Machine-learning estimates for possibly hypothetical materials

Crystal & Symmetry & System & Theory & Result \\
\hline
PdWO$_{4}$ & Cmmm, #65 & - & ML-r2SCAN+SOC & conduction spin splitting coefficient α 0.0000 eV Å \\
Y$_{5}$CoGa$_{2}$ & Pbam, #55 & - & ML-DFT-r2SCAN & interband ε2 (0.75 eV) 41.1 \\
Cd$_{3}$SeO$_{6}$ & P2$_{1}$/c, #14 & - & ML-DFT-r2SCAN & cohesive energy with spin-orbit coupling 3.34 eV/atom \\
C$_{12}$H$_{9}$Se$_{2}$N$_{3}$Bi & C2/m, #12 & - & ML-r2SCAN+rVV10 & distance to the next valence band 0.086 eV \\
SrAg$_{2}$GeTeS$_{3}$ & P1, #1 & - & ML-r2SCAN+rVV10 & estimated least direct gap with spin-orbit coupling 0.78 eV \\
CaLaZn$_{3}$ & Cmcm, #63 & - & ML-DFT-r2SCAN & reflectance (633 nm) 67.3 % \\
Ca$_{5}$SnSe$_{6}$ & C2/m, #12 & absolute temperature 300 K & ML-DFT-r2SCAN & median speed (heat carriers) 2.30 km/s \\
BaLaAl$_{9}$ & R3, #146 & - & ML-DFT-r2SCAN & universal anisotropy index 0.30 \\